Estimated by a model fitted to DFT

TaRu (110)/fcc Co (110) by surrogate r2SCAN+rVV10 → work of separation 4.82 J/m2
PmPo (100)/GeAsSe (001) by surrogate r2SCAN+rVV10 (remark: this method failed a lab check: work of separation) → work of separation 0.63 J/m2
Nb3Si (110)/trigonal SiO2 (10-10) by surrogate r2SCAN+rVV10 (remark: this method failed a lab check: work of separation) → work of separation 3.6 J/m2
Hf (0001)/rhombohedral LaAlO3 (01-12) by surrogate r2SCAN+rVV10 (remark: this method failed a lab check: work of separation) → work of separation 2.1 J/m2
YPd3 (100)/Zr3Te (100) by surrogate r2SCAN+rVV10 → work of separation 3.38 J/m2
CaO (100)/RbHoSe2 (11-20) by surrogate r2SCAN+rVV10 → work of separation 0.56 J/m2
RbTmS2 (10-14)/CuCrO2 (1-102) by surrogate r2SCAN+rVV10 → work of separation 0.83 J/m2
C2/m NbSb2(20-1) on P-3m1 CaCd2Sb2(10-11) by surrogate r2SCAN+rVV10 (remark: this method failed a lab check: work of separation) → work of separation 0.71 J/m2